Compound & Space group & Functional & B$_{0}$ [GPa] \\
\hline
C11H12AgBrN2 & P-1 & ML-r2SCAN+rVV10 & 13.6 \\